# Output of a DFT surrogate for possibly hypothetical materials (not calculations)

[ML-r2SCAN meta-GGA] Ir₂SrGe₂ in I4/mmm: intraband plasma frequency = 4.0 eV
[ML-r2SCAN on a learned potential's paths] Mo₂B₃ in Cmcm, interstitial boron diffusion, path: the easiest: diffusion barrier = 1.4 eV
[ML-r2SCAN+rVV10] Al₃Sc (111)/BeAl₂O₄ (100) (olivine type) (remark: this method failed a lab check): separation work = 1.6 J m-2
[ML-PBEsol + spin-orbit coupling] Co₃Cr₂MnEr₃Si₆ in I-4: ρ(300 K) = 113 μΩ-cm
[ML-r2SCAN with hybrid band edges] 1L WSe₂/Y₀.₇Al₀.₃O₁.₀₉N₀.₂₇ interface (remark: a learned potential made the glass; this method failed a lab check): conduction band offset (Y₀.₇Al₀.₃O₁.₀₉N₀.₂₇ relative to WSe₂) = 2.4 eV
[ML-r2SCAN meta-GGA] Ni₃CoFe₂ in P4/mmm: intraband plasma frequency = 6.7 eV
[ML-HSE06 hybrid DFT] Sr2Co2SnGeO9 in P-3m1: estimated E_gap = 3.9 eV
[ML-r2SCAN+rVV10] Ba₃BAsS₇(001) surface in Pnma, from the bulk band edges: ionization energy = 5.8 eV
[ML-r2SCAN+rVV10] CdHgBr₂ in R-3m: ΔH_f = -0.7 eV atom⁻¹
[ML-r2SCAN+rVV10] Ca₇Bi₂ in P-3m1: estimated E_gap = 0.0 eV
[ML-r2SCAN meta-GGA] Sb₄Te₆Ru₃Rh₂ in Cmmm: estimated E_gap = 0.0 eV
[ML-r2SCAN+rVV10] La2PdH4 in P21/c, (011) surface: ionization energy = 3.7 eV
[ML-DFT-LDA] InNbPt₂(111) surface in Fm-3m: E_vac − E_F = 5.0 eV
[ML-r2SCAN meta-GGA] AlMgCaLiTe₄ in Pc (remark: without LO-TO splitting): top zone-centre optical mode = 352 cm⁻¹
[ML-r2SCAN with hybrid band edges] InAs/Ti₀.₈Be₀.₂O₁.₈ interface (remark: a learned potential made the glass; this method failed a lab check): conduction band offset (Ti₀.₈Be₀.₂O₁.₈ relative to InAs) = 2.0 eV
[ML-r2SCAN+rVV10 with HSE06 band edges] CsSiAsTe in P-1, missing silicon atom, growth conditions giving the lowest defect formation energy (remark: further charges may be stable): defect formation energy at mid-gap = 1.2 eV